# Machine-learning estimates (not first-principles results)

Within ML-r²SCAN, VGe2 on InAlP2(001) is found to have an areal energy density of the interface of 1.0 J m-2.